The numbers that follow are not calculations or measurements: all are machine-learned estimates of what the specified method would give. Some random noise has been added.

Result for a film of Sn(100) on CeO2(111) with carbon at 5.2 atoms per nm² at the interface (remark: this method failed a lab check: a work of adhesion's change between two substrates), estimated r2SCAN+rVV10 level, separation energy per unit area (after relaxation, impurity kept on the side that minimizes the energy): 0.62 J/m2.
Evaluating the segregation energy (negative when the best interface site is more stable than a site inside the semiconductor) for the Ti_i defect at the interface between YZn and Si(110) (remark: an idealized interface) with estimated r2SCAN gives about -1.69 eV.
If you need the pair binding energy (positive means attraction) for neutral defects for a substitutional N impurity at the O site paired with a substitutional Be impurity at the Zr site (NO–BeZr) in monoclinic zirconium oxide, estimated HSE06 gives about 0.4 eV.
We report the estimated HSE06 binding energy of the complex (> 0 is attractive) for neutral pair from neutral constituents for a substitutional calcium atom complexed with a ruthenium interstitial (Ca_Si–Ru_i) in diamond cubic silicon (Fd-3m) as 2.8 eV.
This section concerns a vacancy whose nearest neighbours include one Ge and three Al in diamond cubic Si (Fd-3m), whose total binding energy (neutral cluster relative to all its separate neutral parts, positive if bound) in estimated HSE06 is 3.81 eV.
The association energy (neutral pair from neutral constituents, isolated defects minus complex) that estimated HSE06 assigns to the O_{i}-Cl_{Si} associate in silicon is 2.11 eV.
Result for Ir(111) on OsO2(110) with phosphorus impurities at 1.2e15 cm⁻² where the two meet (remark: this method has passed no lab check, and failed one on pairs that react), estimated r2SCAN+rVV10 level, work of separation: 1.8 J/m2.
The estimated r2SCAN+rVV10 data give the work of separation after relaxation for the Rh(111)/LiF(001) stack with carbon at an areal density of 3.5 nm^-2 between the layers (remark: this method failed a lab check: a work of adhesion's change between two substrates) as 0.40 J/m2.
With the estimated r2SCAN+rVV10 functional, the interfacial work of separation (both surfaces relaxed, impurity retained by the one that binds it more strongly) for TiN(001) deposited over a sheet density of 7.4e14 hydrogen atoms per cm² on CoSi(110) (remark: this method has passed no lab check, and failed one on pairs that react) works out to about 0.8 J/m2.
The estimated r2SCAN number for the dopant segregation energy (best interface site relative to the semiconductor interior, negative if the interface is preferred) of the Cr_i defect where Ag (fcc) meets SiGe(001) (remark: an idealized interface) is about -0.5 eV.
For reference, the estimated HSE06 binding energy of the complex (energy cost of separating the pair) for neutral defects for the (Si_O–Te_O) defect complex in theta-Al2O3 is about -0.6 eV.
The segregation energy (dopant energy at the best interface site minus that inside the semiconductor) obtained with estimated r2SCAN for tellurium on a host lattice site at the interface of ZrGe2 on SiGe(110) (remark: an idealized interface) is -2.39 eV.
Based on estimated r2SCAN, the dopant segregation energy for the vanadium interstitial in the interfacial region of Ni2Si/Ge(001) (remark: an idealized interface) is estimated at -2.51 eV.
The binding energy (neutral pair from neutral constituents, positive means attraction) that estimated HSE06 assigns to a nearest-neighbor Ag_{Al}–Cl_{N} pair in wurtzite aluminium nitride (P6_3mc, #186) is 6.0 eV.
The estimated HSE06 number for the pairing energy for neutral defects (positive = bound) of Sb on O's site next to Si on O's site in rutile SnO2 (P42/mnm) is 0.3 eV.
Based on estimated r2SCAN, the segregation energy (best interface site versus semiconductor bulk, negative values favour pile-up) for one tellurium atom in place of a host Si atom at an interface site in the Ni (fcc)/Si(001) stack (remark: an idealized interface) is estimated at -2.3 eV.
This section concerns an interstitial tantalum atom where YSn3 (relaxed from COD 4343790) meets SiGe(001) (remark: an idealized interface), whose interface segregation energy in estimated r2SCAN is about -2.14 eV.
Note that the estimated r2SCAN work of adhesion (energy per area to part the interface into relaxed surfaces, leaving the impurity where the energy is lower) for Cu(001) bonded to rock salt-type TaN(001) with 8.3 manganese atoms per square nanometre in between (remark: not checked against measurements) is 3.27 J/m2.
